As a reference point, ZrBiPd has an ML-estimated thermal conductivity of 3.67 W/(m K).
As a reference point, FeV2BiO8 has an ML-estimated band gap of 1.65 eV.
As a reference point, Cs2Se (caesium selenide) has an ML-estimated melting point T_m of 1004 K.
As a reference point, K0.25Tl0.75SnAuS3 has an ML-estimated band gap of 2.06 eV.
As a reference point, SmSn2Gd2 has an ML-estimated thermal conductivity of 7.1 W/(m K).
As a reference point, Ce0.1Eu0.9Pd3B0.48 has an ML-estimated bulk modulus of 130 gigapascals.
As a reference point, Tl3VWS6 has an ML-estimated thermal conductivity of 1.22 W/(m K).
As a reference point, Ce2IrN3 has an ML-estimated enthalpy of formation of -1.27 eV/atom.
As a reference point, Al0.83B0.17N has an ML-estimated static dielectric constant of 8.8.
As a reference point, CoGeSb has an ML-estimated thermal conductivity of 7.5 W/(m K).
As a reference point, ErVTa4 has an ML-estimated hardness of 24.5 gigapascals.
As a reference point, RbK2BO3 has an ML-estimated thermal conductivity of 0.69 W/(m K).